Machine-learning estimates, not calculations

* HfSiO4 (space group I41/amd), Mn migration by the interstitial mechanism, zircon-type, charge +3: surrogate DFT-r2SCAN migration barrier 0.71 eV
* cubic SiC (space group #216), Co_{i} migration, 3C, neutral charge state: surrogate DFT-r2SCAN migration barrier 1.61 eV
* TiO2 (space group P42/mnm), Fe migration by the interstitial mechanism, rutile, charge +2: estimated DFT-r2SCAN migration barrier 1.55 eV
* cubic Ge (space group #227), C_{i} migration, diamond-cubic, 2- charge state: ML-estimated DFT-r2SCAN migration barrier 0.61 eV
* cubic TiN (space group #225), vacancy-assisted diffusion of substitutional zinc on nitrogen sites, rock-salt: surrogate DFT-r2SCAN migration barrier 3.56 eV
* cubic GaSb (space group #216), vacancy-assisted diffusion of substitutional titanium on gallium sites, zinc-blende, 2- charge state: ML-predicted DFT-HSE06 migration barrier 1.87 eV
* Cu2O (space group Pn-3m), Ta migration by the interstitial mechanism, cuprite, charge 0: ML-predicted DFT-HSE06 migration barrier 0.71 eV
* tetragonal ZrO2 (space group #137), Sb_{i} migration, tetragonal, 3+ charge state: ML-estimated DFT-r2SCAN migration barrier 1.89 eV
* tetragonal SnO2 (space group #136), W_{i} migration, rutile, 2+ charge state: ML-estimated DFT-HSE06 migration barrier 1.48 eV
* C (space group Fd-3m), Ga migration by the interstitial mechanism, diamond-cubic, charge 0: ML-estimated DFT-r2SCAN migration barrier 3.15 eV
* Ti (space group P63/mmc), Hf migration by the vacancy mechanism, hcp, on Ti's site, paired with a vacancy of Ti: ML-DFT-r2SCAN migration barrier 0.72 eV
* cubic AlAs (space group #216), vacancy-assisted diffusion of substitutional fluorine on arsenic sites, zinc-blende, 1- charge state: surrogate DFT-HSE06 migration barrier 2.61 eV